Machine-learning estimates, not calculations

estimated HSE06 gives Te in place of one O atom paired with a F interstitial in polar orthorhombic HfO2 in Pca21 a binding energy of the -3 complex of 0.61 eV.